Surrogate-model predictions

film of tetragonal PdHg (110) on cubic CdF$_2$ (110) | surrogate r2SCAN+rVV10 (remark: this method failed a lab check: work of separation) | work of separation W$_{sep}$ 0.69 J m⁻²
film of fcc Rh (100) on cubic SrMnO$_3$ (100) | surrogate r2SCAN+rVV10 (remark: this method failed a lab check: work of separation) | work of separation W$_{sep}$ 3.04 J m⁻²
film of cubic NbC (100) on tetragonal MoSi$_2$ (110) | surrogate r2SCAN+rVV10 | work of separation W$_{sep}$ 2.53 J m⁻²
film of orthorhombic Zr$_3$AlN (010) on hexagonal Pt$_2$Si$_3$ (0001) | surrogate r2SCAN+rVV10 | work of separation W$_{sep}$ 4.26 J m⁻²
P-62m Pd2Ge(11-21) on P21/c MoO2(10-1) | surrogate r2SCAN+rVV10 | work of separation W$_{sep}$ 1.21 J m⁻²
CuZn(110) on YSi(010) (CrB structure) | surrogate r2SCAN+rVV10 (remark: this method has passed no lab check, and failed one on pairs that react) | work of separation W$_{sep}$ 2.18 J m⁻²
film of Cu3Au-type PaIr$_3$ (100) on orthorhombic RuB$_2$ (001) | surrogate r2SCAN+rVV10 | work of separation W$_{sep}$ 4.81 J m⁻²
film of monoclinic Ta$_6$S (100) on orthorhombic ScAlO$_3$ (001) | surrogate r2SCAN+rVV10 (remark: this method failed a lab check: work of separation) | work of separation W$_{sep}$ 2.1 J m⁻²
film of A15 Nb$_3$Au (111) on fcc Th (111) | surrogate r2SCAN+rVV10 | work of separation W$_{sep}$ 3.24 J m⁻²
film of cuprite Cu$_2$O (111) on hexagonal LiO (0001) | surrogate r2SCAN+rVV10 | work of separation W$_{sep}$ 1.17 J m⁻²
Fm-3m Cu(100) on R-3m CdCN2(01-12) | surrogate r2SCAN+rVV10 (remark: this method failed a lab check: work of separation) | work of separation W$_{sep}$ 1.06 J m⁻²
Fm-3m HoAs(100) on Cmme Pb2OClF(010) | surrogate r2SCAN+rVV10 (remark: this method failed a lab check: work of separation) | work of separation W$_{sep}$ 0.55 J m⁻²